Machine-learning estimates, not calculations

ML-predicted hybrid DFT (HSE06) gives C migration by the vacancy mechanism in ZrO2 in P21/c (monoclinic, on Zr's site, paired with a vacancy of Zr, charge -4) a migration barrier of 3.46 eV.